Q: What does ML-r²SCAN give for HfTe (space group P6_3/mmc)?
A: The Im ε_inter at ħω = 5 eV is 9.7.

Task: estimate the ML-r²SCAN result for TaRe7Ni24Rh8 (space group R3m).
Answer: Im ε_inter at ħω = 5 eV 8.20